ML estimates

an ML model of a dielectric-dependent hybrid + SOC run on β-AlIn0.25Ga0.75O3/β-In0.25Ga1.75O3 heterostructure, (010) orientation, at the in-plane lattice constant of β-Al0.25Ga1.75O3 (remark: this method failed a lab check) finished: conduction band offset ΔEc (positive if lower in the first layer) = -0.87 eV